Estimated by a model fitted to DFT

hexagonal MoTe₂(0001)/cubic BAs(111)A
functional: ML-predicted r²SCAN+rVV10
work of separation: 0.3 J/m²

Ca(001)/OsB₂(210)
functional: ML-predicted r²SCAN+rVV10
remark: this method has passed no lab check, and failed one on pairs that react
work of separation: 2.4 J/m²